Approximate values from a learned model for materials that may not exist (not first-principles results).

Q: What does ML-DFT (r2SCAN) give for Ni6AlSi (P-6m2)?
A: The estimated electronic band gap is 0.00 eV.